Task: estimate the ML-r2SCAN+rVV10 result for hexagonal RbAuI3 [P-6] (remark: without LO-TO splitting).
Answer: maximum zone-center phonon frequency (no LO-TO splitting) 177 cm-1

Task: estimate the ML-r2SCAN0 result for NaBa4Al2B8O18Br3 [P42nm] (remark: without LO-TO splitting).
Answer: maximum zone-center phonon frequency (no LO-TO splitting) 1510 cm-1

Task: estimate the ML-hybrid DFT (HSE06) result for triclinic Th7Hf3O20 [P1] (remark: without LO-TO splitting).
Answer: maximum zone-center phonon frequency (no LO-TO splitting) 694 cm-1

Q: What does ML-r2SCAN+U give for NaCoPdS2O2 [Pnma] (remark: without LO-TO splitting)?
A: The maximum zone-center phonon frequency (no LO-TO splitting) is 772 cm-1.

Task: estimate the ML-DFT (r2SCAN) result for tetragonal LiSr2IO6 [I4mm] (remark: without LO-TO splitting).
Answer: maximum zone-center phonon frequency (no LO-TO splitting) 762 cm-1

Q: What does ML-PBE0 give for Ruddlesden–Popper Ba3Zr2O7 (remark: without LO-TO splitting)?
A: The maximum zone-center phonon frequency (no LO-TO splitting) is 658 cm-1.

Task: estimate the ML-r2SCAN+rVV10 result for tetragonal Cd2BeTe3 [P42/mnm] (remark: without LO-TO splitting).
Answer: maximum zone-center phonon frequency (no LO-TO splitting) 460 cm-1

Q: What does ML-r2SCAN+rVV10 give for CdCeON2H4Cl2 [P-1] (remark: without LO-TO splitting)?
A: The maximum zone-center phonon frequency (no LO-TO splitting) is 3634 cm-1.

Task: estimate the ML-DFT (r2SCAN) result for hexagonal Hf5Ge3 [P63/mcm] (remark: without LO-TO splitting).
Answer: maximum zone-center phonon frequency (no LO-TO splitting) 259 cm-1

Task: estimate the ML-DFT (r2SCAN) result for monoclinic GaNbO4 [C2/m] (remark: without LO-TO splitting).
Answer: maximum zone-center phonon frequency (no LO-TO splitting) 929 cm-1

Q: What does ML-HSEsol give for monoclinic HgBe3Se4 [C2] (remark: without LO-TO splitting)?
A: The maximum zone-center phonon frequency (no LO-TO splitting) is 556 cm-1.

Task: estimate the ML-DFT (r2SCAN) result for orthorhombic MgPt2B2 [Fddd] (remark: without LO-TO splitting).
Answer: maximum zone-center phonon frequency (no LO-TO splitting) 826 cm-1

Task: estimate the ML-HSEsol result for hexagonal LiAl3As2Te2 [P-6] (remark: without LO-TO splitting).
Answer: maximum zone-center phonon frequency (no LO-TO splitting) 424 cm-1

Task: estimate the ML-PBEsol+U result for orthorhombic Sr3Cr2O5 [Immm] (remark: without LO-TO splitting).
Answer: maximum zone-center phonon frequency (no LO-TO splitting) 592 cm-1

Task: estimate the ML-DFT (r2SCAN) result for rhombohedral CaSO3 [R3m] (remark: without LO-TO splitting).
Answer: maximum zone-center phonon frequency (no LO-TO splitting) 990 cm-1

Task: estimate the ML-r2SCAN+rVV10 result for tetragonal AlGa4CuTe2P4 [P-4m2] (remark: without LO-TO splitting).
Answer: maximum zone-center phonon frequency (no LO-TO splitting) 411 cm-1

Task: estimate the ML-r2SCANh result for monoclinic SiAg3B3Au2S9 [C2/c] (remark: without LO-TO splitting).
Answer: maximum zone-center phonon frequency (no LO-TO splitting) 756 cm-1

Task: estimate the ML-DFT (r2SCAN) result for rhombohedral CeTh3O8 [R-3m] (remark: without LO-TO splitting).
Answer: maximum zone-center phonon frequency (no LO-TO splitting) 556 cm-1

Task: estimate the ML-r2SCAN+U result for HfP3O9 [Pnnm] (remark: without LO-TO splitting).
Answer: maximum zone-center phonon frequency (no LO-TO splitting) 1321 cm-1

Task: estimate the ML-DFT (r2SCAN) result for orthorhombic Ba3Al2Si2 [Immm] (remark: without LO-TO splitting).
Answer: maximum zone-center phonon frequency (no LO-TO splitting) 381 cm-1

Task: estimate the ML-PBEsol+U result for BaYb2CoO5 [Pnma] (remark: without LO-TO splitting).
Answer: maximum zone-center phonon frequency (no LO-TO splitting) 604 cm-1

Q: What does ML-DFT (r2SCAN) give for monoclinic Sr2TiS(PS4)2 [Cc] (remark: without LO-TO splitting)?
A: The maximum zone-center phonon frequency (no LO-TO splitting) is 614 cm-1.

Task: estimate the ML-r2SCAN+U result for cubic double perovskite Sr2NiMoO6 (remark: without LO-TO splitting).
Answer: maximum zone-center phonon frequency (no LO-TO splitting) 842 cm-1

Task: estimate the ML-DFT (r2SCAN) result for trigonal Mg4B2S6O25 [P-3] (remark: without LO-TO splitting).
Answer: maximum zone-center phonon frequency (no LO-TO splitting) 1391 cm-1

Q: What does ML-DFT (r2SCAN) give for tetragonal KNaO [P4/nmm] (remark: without LO-TO splitting)?
A: The maximum zone-center phonon frequency (no LO-TO splitting) is 344 cm-1.

Q: What does ML-r2SCAN+rVV10 give for tetragonal Ba3MgS4 [P4/mmm] (remark: without LO-TO splitting)?
A: The maximum zone-center phonon frequency (no LO-TO splitting) is 313 cm-1.

Task: estimate the ML-DFT (r2SCAN) result for Sc8Mn3Fe4Cu [P-6m2] (remark: without LO-TO splitting).
Answer: maximum zone-center phonon frequency (no LO-TO splitting) 278 cm-1

Q: What does ML-DFT (r2SCAN) give for monoclinic Na3TlBi2Se6 [C2/m] (remark: without LO-TO splitting)?
A: The maximum zone-center phonon frequency (no LO-TO splitting) is 188 cm-1.

Q: What does ML-r2SCAN+rVV10 give for triclinic BaBe2GaTe4 [P-1] (remark: without LO-TO splitting)?
A: The maximum zone-center phonon frequency (no LO-TO splitting) is 524 cm-1.

Task: estimate the ML-DFT (r2SCAN) result for tetragonal MgCdZnO3 [P-42m] (remark: without LO-TO splitting).
Answer: maximum zone-center phonon frequency (no LO-TO splitting) 564 cm-1

Task: estimate the ML-r2SCAN+rVV10 result for rhombohedral KDySe2 [R-3m] (remark: without LO-TO splitting).
Answer: maximum zone-center phonon frequency (no LO-TO splitting) 186 cm-1

Q: What does ML-DFT (r2SCAN) give for Sc2Mn6P3Rh14 [Fm-3m] (remark: without LO-TO splitting)?
A: The maximum zone-center phonon frequency (no LO-TO splitting) is 365 cm-1.